| compound | space group | method | result |
|---|---|---|---|
| SnZn2La | #59 | ML-r²SCAN | estimated band gap with spin-orbit coupling 0.00 eV |
| Mg5Ti4Zn | P4/mmm | ML-r²SCAN | universal anisotropy index 2.18 |